Task: estimate the ML-RPBE result for the ZnAg4Si (114) surface (#62).
Answer: COOH adsorption energy (RPBE) -0.1 eV

Q: What does ML-RPBE give for the (110) surface of Ca2NiOsSn2 (P-4m2)?
A: The CO adsorption energy (RPBE) is -2.1 eV.

Q: What does ML-RPBE give for the ordered Hf0.5Ti1.5ZnAs (100) surface (#75)?
A: The oxygen adsorption energy calculated with the RPBE functional is -2.7 eV.

Q: What does an ML model of the study of adsorption in HSE06 (starting from r²SCAN+rVV10's structures) give for the (111) surface of LiCaH3 (Pm-3m)?
A: The S adsorption energy (HSE06) is -0.8 eV.

Q: What does ML-RPBE give for the NiFeB (101) surface (#5)?
A: The OH adsorption energy (RPBE) is -0.4 eV.

Q: What does ML-RPBE give for the InCu2Ti2 (201) surface (#127)?
A: The hydrogen adsorption energy calculated with the RPBE functional is -0.8 eV.

Q: What does ML-r2SCAN give for the (0001) surface of La2ZnPtO6 (R-3)?
A: The r2SCAN-calculated nitrogen adsorption energy ΔE_N is 2.2 eV.

Task: estimate the ML-RPBE result for the Ti2SrO5 (001) surface (#5).
Answer: hydrogen adsorption energy calculated with the RPBE functional 0.3 eV

Task: estimate the ML model of the study of adsorption in HSE06+D4 (starting from r²SCAN's structures) result for the IrWGe (210) surface (#62).
Answer: CO adsorption energy (HSE06+D4) -2.2 eV

Q: What does ML-RPBE give for the (101) surface of Cu6As3PO16 (Cmce)?
A: The hydrogen adsorption energy calculated with the RPBE functional is -1.4 eV.

Q: What does an ML model of the study of adsorption in HSE06 (starting from r²SCAN+rVV10's structures) give for the (310) surface of La5SbTe4 (I4/m)?
A: The S adsorption energy (HSE06) is -1.5 eV.

Task: estimate the ML-r2SCAN result for the ScCu2BiTe4 (100) surface (#10).
Answer: r2SCAN-calculated hydrogen adsorption energy ΔE_H 0.9 eV

Task: estimate the ML model of the study of adsorption in HSE06+D4 (starting from r²SCAN's structures) result for the C10H13NaO9 (001) surface (#2).
Answer: OH adsorption energy (HSE06+D4) 1.8 eV

Q: What does an ML model of the study of adsorption in HSE06+D4 (starting from r²SCAN+rVV10's structures) give for the SnHgAg2Se4 (110) surface (#82)?
A: The S* adsorption energy ΔE_ads (hybrid DFT, HSE06+D4) is 0.4 eV.

Task: estimate the ML model of the study of adsorption in HSE06 (starting from r²SCAN's structures) result for the Ir2Ni2Si (01-12) surface (#164).
Answer: adsorption energy E_ads of CO calculated with the HSE06 hybrid functional -2.3 eV

Task: estimate the ML-RPBE result for the BaGe3Ga2 (110) surface (#63).
Answer: nitrogen adsorption energy calculated with the RPBE functional 0.4 eV

Q: What does ML-r2SCAN give for the CoTaAs (210) surface (#6)?
A: The r2SCAN-calculated oxygen adsorption energy ΔE_O is -1.9 eV.

Q: What does ML-BEEF-vdW, on RPBE's structures give for the Bi3Cu3Hf4As3S8 (01-15) surface (#166)?
A: The adsorption energy ΔE_ads of HCOO calculated with the BEEF-vdW functional is -2.0 eV.

Q: What does ML-RPBE give for the Rh3Te4 (001) surface (#12)?
A: The OH adsorption energy (RPBE) is 0.9 eV.

Q: What does an ML model of the study of adsorption in HSE06 (starting from r²SCAN's structures) give for the (102) surface of Ca3GaO5 (P42/mcm)?
A: The H adsorption energy (HSE06) is -2.6 eV.

Task: estimate the ML model of the study of adsorption in HSE06 (starting from r²SCAN+rVV10's structures) result for the SnZnGd2O6 (001) surface (#2).
Answer: S adsorption energy (HSE06) 0.7 eV

Task: estimate the ML model of the study of adsorption in HSE06+D4 (starting from r²SCAN's structures) result for the (130) surface of YTi4N6 (Cmcm).
Answer: CO adsorption energy (HSE06+D4) -1.5 eV

Task: estimate the ML-RPBE result for the AuCo3N (221) surface (#221).
Answer: hydrogen adsorption energy calculated with the RPBE functional -0.5 eV

Q: What does ML-RPBE give for the (131) surface of Nb3Ge4 (C2/m)?
A: The OH adsorption energy (RPBE) is -0.8 eV.

Task: estimate the ML-r2SCAN result for the (110) surface of Sc2IrAl (Fm-3m).
Answer: r2SCAN-calculated hydrogen adsorption energy ΔE_H -1.1 eV

Q: What does an ML model of the study of adsorption in HSE06+D4 (starting from r²SCAN's structures) give for the (001) surface of Mn4SiGa5Se2 (P21)?
A: The NH3 adsorption energy (HSE06+D4) is -1.0 eV.

Q: What does an ML model of the study of adsorption in HSE06 (starting from r²SCAN's structures) give for the RePdIr (010) surface (#43)?
A: The S adsorption energy (HSE06) is -2.2 eV.

Task: estimate the ML-BEEF-vdW, on RPBE's structures result for the (100) surface of Ba5Ga2N4 (Cmce).
Answer: E_ads(S) from BEEF-vdW -2.7 eV

Task: estimate the ML-RPBE result for the (210) surface of Pu3Ga (Pm-3m).
Answer: OH adsorption energy (RPBE) -1.7 eV

Task: estimate the ML-RPBE result for the In2VMg (130) surface (#63).
Answer: oxygen adsorption energy calculated with the RPBE functional -1.4 eV

Task: estimate the ML model of the study of adsorption in HSE06 (starting from r²SCAN's structures) result for the La2Sr2O5 (001) surface (#14).
Answer: adsorption energy E_ads of H2O calculated with the HSE06 hybrid functional -0.8 eV

Q: What does ML-r2SCAN give for the PtPd2Fe3 (001) surface (#47)?
A: The r2SCAN-calculated hydrogen adsorption energy ΔE_H is -0.5 eV.